Approximate values from a learned model for materials that may not exist (not first-principles results):

When the PbTiO$_3$/La$_{0.5}$Y$_{0.5}$Al$_{0.75}$Lu$_{0.25}$O$_3$ heterojunction, coherently strained to (001)-oriented NdGaO$_3$ is calculated with an ML model of a dielectric-dependent hybrid with spin–orbit coupling (remark: this method failed a lab check), the hole barrier from the first layer into the second is 1.13 eV. We ran an ML model of a dielectric-dependent hybrid with spin–orbit coupling on the PbTiO$_3$/Ba$_{0.5}$Ca$_{0.5}$ZrO$_3$ heterojunction, coherently strained to (001)-oriented LaScO$_3$ (remark: this method failed a lab check) and found that its hole barrier from the first layer into the second is 1.55 eV. When β-AlIn0.25Ga0.75O3/β-Al1.25In0.5Ga0.25O3 on β-Al0.75Ga1.25O3(010) is calculated with an ML model of a dielectric-dependent hybrid with spin–orbit coupling (remark: this method failed a lab check), the hole barrier from the first layer into the second is 0.05 eV. We ran an ML model of a dielectric-dependent hybrid with spin–orbit coupling on the AgNbO$_3$/SrHfO$_3$ heterojunction, coherently strained to (001)-oriented SrSnO$_3$ (remark: this method failed a lab check) and found that its hole barrier from the first layer into the second is 1.25 eV. We ran an ML model of a dielectric-dependent hybrid with spin–orbit coupling on the β-Al$_{0.75}$In$_{0.25}$GaO$_3$/β-AlGaO$_3$ heterojunction, coherently strained to (001)-oriented β-Al$_{0.5}$Ga$_{1.5}$O$_3$ (remark: this method failed a lab check) and found that its hole barrier from the first layer into the second is 0.11 eV. We ran an ML model of a dielectric-dependent hybrid with spin–orbit coupling on the β-Al$_{1.5}$In$_{0.25}$Ga$_{0.25}$O$_3$/β-(Al$_{0.625}$Ga$_{0.375}$)$_2$O$_3$ heterojunction, coherently strained to (−201)-oriented β-Ga$_2$O$_3$ (remark: this method failed a lab check) and found that its hole barrier from the first layer into the second is 0.10 eV. When the β-(In$_{0.125}$Ga$_{0.875}$)$_2$O$_3$/β-(Al$_{0.375}$Ga$_{0.625}$)$_2$O$_3$ heterojunction, coherently strained to (−201)-oriented β-Al$_{1.25}$In$_{0.5}$Ga$_{0.25}$O$_3$ is calculated with an ML model of a dielectric-dependent hybrid with spin–orbit coupling (remark: this method failed a lab check), the hole barrier from the first layer into the second is 0.19 eV. We ran an ML model of a dielectric-dependent hybrid with spin–orbit coupling on the YLuO$_3$/NaSbO$_3$ heterojunction, coherently strained to (001)-oriented SrSnO$_3$ (remark: this method failed a lab check) and found that its hole barrier from the first layer into the second is 0.93 eV. When Ba0.5Pb0.5Hf0.25Sn0.75O3/La0.5Bi0.5In0.5Lu0.5O3 on PrScO3(001) is calculated with an ML model of a dielectric-dependent hybrid with spin–orbit coupling (remark: this method failed a lab check), the hole barrier from the first layer into the second is -0.79 eV. We ran an ML model of a dielectric-dependent hybrid with spin–orbit coupling on the LaAl$_{0.5}$Y$_{0.5}$O$_3$/LaAl$_{0.25}$Y$_{0.75}$O$_3$ heterojunction, coherently strained to (001)-oriented PrScO$_3$ (remark: this method failed a lab check) and found that its hole barrier from the first layer into the second is -0.04 eV. When the SrGeO$_3$/NaSbO$_3$ heterojunction, coherently strained to (001)-oriented SrGeO$_3$ is calculated with an ML model of a dielectric-dependent hybrid with spin–orbit coupling (remark: this method failed a lab check), the hole barrier from the first layer into the second is 1.06 eV. When NaSbO3/KTaO3 on KNb0.75Sb0.25O3(001) is calculated with an ML model of a dielectric-dependent hybrid with spin–orbit coupling (remark: this method failed a lab check), the hole barrier from the first layer into the second is -0.33 eV. When La0.5Y0.5InO3/SrTiO3 on GdScO3(001) is calculated with an ML model of a dielectric-dependent hybrid with spin–orbit coupling (remark: this method failed a lab check), the hole barrier from the first layer into the second is -0.12 eV. When the β-(Al$_{0.75}$In$_{0.25}$)$_2$O$_3$/β-Al$_{0.75}$In$_{0.25}$GaO$_3$ heterojunction, coherently strained to (001)-oriented β-Al$_{1.25}$In$_{0.5}$Ga$_{0.25}$O$_3$ is calculated with an ML model of a dielectric-dependent hybrid with spin–orbit coupling (remark: this method failed a lab check), the hole barrier from the first layer into the second is -0.27 eV. We ran an ML model of a dielectric-dependent hybrid with spin–orbit coupling on β-In0.5Ga1.5O3/β-Al0.75Ga1.25O3 on β-AlGaO3(001) (remark: this method failed a lab check) and found that its hole barrier from the first layer into the second is 0.28 eV. When the β-Al$_{1.5}$In$_{0.25}$Ga$_{0.25}$O$_3$/β-AlGaO$_3$ heterojunction, coherently strained to (001)-oriented β-Al$_{0.25}$Ga$_{1.75}$O$_3$ is calculated with an ML model of a dielectric-dependent hybrid with spin–orbit coupling (remark: this method failed a lab check), the hole barrier from the first layer into the second is -0.16 eV. When PbSnO3/BaZrO3 on Sr0.5Pb0.5Hf0.75Ti0.25O3(001) is calculated with an ML model of a dielectric-dependent hybrid with spin–orbit coupling (remark: this method failed a lab check), the hole barrier from the first layer into the second is 0.83 eV. When the KTa$_{0.5}$Nb$_{0.5}$O$_3$/Ca$_{0.5}$Pb$_{0.5}$Sn$_{0.75}$Ge$_{0.25}$O$_3$ heterojunction, coherently strained to (001)-oriented KTaO$_3$ is calculated with an ML model of a dielectric-dependent hybrid with spin–orbit coupling (remark: this method failed a lab check), the hole barrier from the first layer into the second is -0.75 eV. We ran an ML model of a dielectric-dependent hybrid with spin–orbit coupling on the KTaO$_3$/NaSbO$_3$ heterojunction, coherently strained to (001)-oriented YGaO$_3$ (remark: this method failed a lab check) and found that its hole barrier from the first layer into the second is 0.65 eV. When the BaHf$_{0.5}$Ti$_{0.5}$O$_3$/LaIn$_{0.25}$Y$_{0.75}$O$_3$ heterojunction, coherently strained to (001)-oriented BaHf$_{0.5}$Ti$_{0.5}$O$_3$ is calculated with an ML model of a dielectric-dependent hybrid with spin–orbit coupling (remark: this method failed a lab check), the hole barrier from the first layer into the second is 0.06 eV. We ran an ML model of a dielectric-dependent hybrid with spin–orbit coupling on the NaTaO$_3$/CaTiO$_3$ heterojunction, coherently strained to (001)-oriented PbHf$_{0.75}$Sn$_{0.25}$O$_3$ (remark: this method failed a lab check) and found that its hole barrier from the first layer into the second is -0.13 eV. We ran an ML model of a dielectric-dependent hybrid with spin–orbit coupling on β-In0.25Ga1.75O3/β-AlGaO3 on β-In0.25Ga1.75O3(010) (remark: this method failed a lab check) and found that its hole barrier from the first layer into the second is -0.05 eV. We ran an ML model of a dielectric-dependent hybrid with spin–orbit coupling on the β-Al$_{0.25}$In$_{0.25}$Ga$_{1.5}$O$_3$/β-(Al$_{0.25}$Ga$_{0.75}$)$_2$O$_3$ heterojunction, coherently strained to (001)-oriented β-AlGaO$_3$ (remark: this method failed a lab check) and found that its hole barrier from the first layer into the second is 0.05 eV. When the YScO$_3$/KTa$_{0.25}$Nb$_{0.75}$O$_3$ heterojunction, coherently strained to (001)-oriented BaHf$_{0.5}$Sn$_{0.5}$O$_3$ is calculated with an ML model of a dielectric-dependent hybrid with spin–orbit coupling (remark: this method failed a lab check), the hole barrier from the first layer into the second is -0.25 eV.